| Compound | Space group | System | Functional | Remark | Result |
|---|---|---|---|---|---|
| Bi$_{2}$Fe$_{3}$O$_{4}$Br$_{4}$ | Cmce, no. 64 | - | ML-r2SCAN+rVV10 | - | net magnetic moment μ 0.000 Bohr magnetons per atom |
| Mn$_{3}$Ca$_{11}$Li$_{3}$BaN$_{13}$ | Pm, no. 6 | T = 300 K | ML-DFT (r2SCAN) | - | median mean free path of heat carriers 31.5 nm |
| TaRhCuPu | C2/m | - | ML-DFT (r2SCAN) | - | α$_{s}$ (opaque sample) 41.1 % |
| CuCdSe$_{2}$O$_{6}$ | P2$_{1}$/c, no. 14 | - | ML-DFT (r2SCAN) | - | elastic tensor component C$_{44}$ 27.7 GPa |
| C$_{18}$H$_{22}$CoN$_{4}$O$_{16}$ | P$\bar{1}$, no. 2 | - | ML-DFT (r2SCAN) | - | vibrational Helmholtz energy A$_{vib}$ at 200 K 190.3 meV per atom |
| Ca$_{4}$RaSe$_{5}$ | C2/m, no. 12 | - | ML-r2SCAN+rVV10 | - | E$_{form}$ (SOC) -2.27 eV/atom |
| ZrAlSi | Pnma | - | ML-DFT (r2SCAN) | - | unscreened plasma energy of the conduction electrons 3.96 eV |
| ordered Mg$_{0.25}$Zn$_{0.75}$Pd | P4/mmm, no. 123 | - | ML-DFT (r2SCAN) | - | mean sound velocity v$_{m}$ 2.74 km s⁻¹ |
| Ru$_{2}$AgTe | Fm$\bar{3}$m, no. 225 | - | ML-DFT (r2SCAN) | - | B/G 2.96 |
| Lu2SiSe | I41/amd | - | ML-DFT (r2SCAN) | - | net magnetic moment μ 0.000 Bohr magnetons per atom |
| LuB$_{3}$O$_{6}$ | R3c, no. 161 | - | ML-DD-r2SCANH with spin-orbit coupling | - | bandgap difference (lowest direct − fundamental, DD-r2SCANH) 0.151 eV |
| HgAs2Te4 | R-3m | - | ML-r2SCAN + spin-orbit coupling | - | spin-orbit-induced spin splitting in the conduction band 0.0 meV |
| Sn$_{2}$La$_{6}$AsSe$_{3}$ | C2/m, no. 12 | - | ML-r2SCAN+rVV10 | - | Young's modulus 89 GPa |
| Ca2TeS | C2 | at 300 K | ML-r2SCAN+rVV10 | - | phonon frequency below which 90% of the heat is carried 116 1/cm |
| Al$_{3}$IrTi$_{3}$Ge$_{2}$ | P$\bar{6}$2m, no. 189 | - | ML-DFT (r2SCAN) | - | α$_{s}$ (opaque sample) 46.5 % |
| MnCaSrAsP | Ibam, no. 72 | - | ML-r2SCAN+rVV10 and PBEsol+U | - | refraction index 3.17 |
| Sn$_{4}$Ni$_{2}$Co$_{14}$Al$_{11}$ | Imm2, no. 44 | - | ML-DFT (r2SCAN) | - | width of the hyperbolic frequency range 0.000 eV |
| KLiS | P4/nmm, no. 129 | - | ML-DFT (PBEsol) | - | estimated smallest direct band-gap energy E$_{g}$,dir 3.11 eV |
| SrB$_{2}$S$_{4}$ | P4/nbm, no. 125 | carbon atom occupying a sulfur lattice site, in the growth regime where the defect forms most readily | ML-r2SCAN with HSE06 band edges | further charges may be stable | defect formation energy of the +1 charge state for E$_{F}$ at the valence band edge 2.86 eV |
| Ru$_{18}$Mo$_{3}$CoCr$_{2}$ | P$\bar{6}$m2, no. 187 | - | ML-DFT (r2SCAN) | - | spin polarization ratio at the Fermi level 1 % |
| Be$_{4}$Mg$_{7}$CaO$_{12}$ | P$\bar{1}$, no. 2 | - | ML-DFT (r2SCAN) | - | lattice contribution to the static dielectric constant 8.5 |
| Ta4Ga2C | Pbam | - | ML-DFT (r2SCAN) | - | Poisson's coefficient ν 0.259 |
| Sc3NiGa3 | P4/mmm | - | ML-DFT (r2SCAN) | - | mean ε2 over 800–2500 nm (interband only, no Drude term) 34.0 |
| Ni$_{3}$Cu$_{17}$Sc$_{7}$Hf$_{3}$ | P1, no. 1 | - | ML-DFT (r2SCAN) | - | Young's modulus 122 GPa |